(001)-oriented CoDyO3 surface (C2/m)
functional: ML-r²SCAN
surface energy: 1.4 J/m²

ScAlO3 (scandium aluminate) (R-3), (10-14) facet
functional: ML-r²SCAN
surface energy: 1.5 J/m²

LaSb2 (lanthanum diantimonide) (P6222), (10-10) facet
functional: ML-r²SCAN
surface energy: 0.6 J/m²

(213)-oriented Mo4ReSi3 surface (I4/mcm)
functional: ML-r²SCAN
surface energy: 2.5 J/m²

(101)-oriented Y3ZnAl2 surface (P4/mmm)
functional: ML-r²SCAN
surface energy: 1.3 J/m²

(211)-oriented NaHg2BSe4 surface (I-4)
functional: ML-r2SCAN+rVV10
surface energy: 0.3 J/m²

(221)-oriented Th3Sc9HI2 surface (Pm-3m)
functional: ML-r²SCAN
surface energy: 1.0 J/m²

(0001)-oriented Cu4ScTe4 surface (P-3m1)
functional: ML-r²SCAN
surface energy: 0.1 J/m²